Estimates for ideal, clean interfaces

Compound, Method, Work of separation (WoS) [J/m²]
R-3c GaBO3(10-11)/Pnma SrCaSi(100) interface, ML-estimated r2SCAN+rVV10, 1.77
Pm-3m KTaO3(110)/Pnma Ca3AsN(100) interface, ML-estimated r2SCAN+rVV10, 1.14